| Formula | Method | Remark | Result |
|---|---|---|---|
| hexagonal ZrB₂(0001)/hexagonal AlN(112̄0) Schottky contact, fit 4 | ML-r²SCAN+rVV10 with HSE06 band edges | this method failed a lab check | n-type barrier height 2.23 eV |
| amorphous Ge47S44Te9 | an ML model of a learned potential | - | density 3.83 g/cc |